crystalline Nb3WC4 deposited on HfO2, with 4.5 interfacial O atoms per nm²; ML-r²SCAN (remark: a learned potential made the glass; this method failed a lab check); effective work function 4.12 eV
Th3Ta4Ag6Ge (space group Cmmm), (131) surface; ML-r²SCAN+rVV10; surface energy 1.75 J/m2
BaCu2S2(101) [Pnma]/Ge2As2Te5(0001) [P-3m1]; ML-r²SCAN+rVV10 with HSE06 band edges; valence offset (film less substrate) -0.14 eV
BZn2SbO6 (space group R3), at 300 K; ML-r²SCAN; isotopically pure lattice thermal conductivity 4.8 W/(m K)
Sc2Te6Tl3Y (space group No. 12), La at the Y position (La_Y), in the growth that favours it most; ML-r²SCAN+rVV10 with HSE06 band edges (remark: further charges may be stable); formation energy with Fermi level in mid gap 0.10 eV
MnNiO6Ti2 (space group No. 146); ML-r²SCAN+U; predicted band gap 2.46 eV
AuFO (space group No. 148), Cl at the O position (Cl_O); ML-HSE (remark: further charges may be stable); transition level above valence band (0/-1) 3.12 eV
Cr3InIr11Ti2 (space group No. 99); ML-r²SCAN; formation energy -0.43 eV/atom
Ce(TeO4)2·4H2O (space group No. 70); ML-r²SCAN and r²SCAN+rVV10; static dielectric constant 11.1
F2MoO3Sr (space group No. 11); ML-r²SCAN and HSE06; electronic permittivity 3.00
amorphous Si91B4Al5 oxynitride with 46% N; ML-r²SCAN (remark: a learned potential made the glass); static dielectric constant 6.00
La3O3S(10-11) surface (space group No. 148); ML-r²SCAN; surface energy 0.81 J/m2
ScSi on top of ZnO(10-10); ML-r²SCAN; interface energy -3.08 J/m²
Be2N3Ta (space group No. 36); ML-r²SCAN; electronic permittivity 5.98
barium hexafluorostannate (space group No. 225); ML-r²SCAN; mean electron effective mass 0.72 m_e
Si0.625Ge0.25Sn0.125/GaAs on GaAs(110); ML-HSE06 + SOC (remark: this method failed a lab check); electron barrier from the first layer into the second 0.20 eV
Ba6Lu2O17Ti4 (space group No. 194); ML-r²SCAN+U; shear modulus 62 GPa
InGaAs (In fraction 0.875)/In0.6875Al0.1875Ga0.125As0.75Sb0.25 interface on InP(001); ML-HSE06 + SOC (remark: this method failed a lab check); electron barrier from the first layer into the second 0.35 eV
RhVO4 (space group P21212); ML-r²SCAN+U; static dielectric constant 44.7
C4Co3N3Pt2 (space group No. 63), (C_N + N_C) defect complex, charge: 0; ML-r²SCAN+rVV10; energy to exchange two nearby atoms 1.24 eV
As3BGa2O12 (space group No. 176); ML-HSE; predicted band gap 5.39 eV
O2PrTi(0001) surface (space group No. 166); ML-r²SCAN+rVV10; surface energy 1.38 J/m2
monolayer WSSe (Se side down) contacted by Ru(10-11); ML-r²SCAN+rVV10; unrelaxed work of separation 1.33 J/m²
Ba2F2O(0001) surface (space group No. 164); ML-r²SCAN; ionization energy 4.97 eV
Au3W deposited on SiO2; ML-r²SCAN (remark: a learned potential made the glass); unrelaxed work of separation 0.11 J/m²
In15Sn16Ta (space group No. 217); ML-r²SCAN+rVV10; formation energy 0.09 eV/atom
Ca3Pb4Se7 (space group No. 26), carriers: holes; ML-HSE06 with spin-orbit coupling where it matters, averaged at 300 K, over all directions; mean hole mass in HSE06 0.40 mₑ
GaHKO10P3 (space group No. 2); ML-r²SCAN; static dielectric constant 6.33
Ga6Ge5Lu (space group No. 71); ML-r²SCAN; predicted band gap 0.00 eV
amorphous Hf66Lu34 oxide; ML-r²SCAN+rVV10 (remark: a learned potential made the glass); formation energy -3.76 eV/atom
TiCr2 on top of AlP(001); ML-r²SCAN; interface energy 0.44 J/m²
C16H12N2 (space group No. 14); ML-r²SCAN, quasi-harmonic to first order; mean linear thermal expansion at 300 K by r2SCAN 22.4 10⁻⁶/K